## LaAl0.75Sc0.25O3/SrSnO3 on SrTiO3(001)
an ML model of a dielectric-dependent hybrid+SOC results
remark: this method failed a lab check
hole barrier from the first layer into the second: 0.7 eV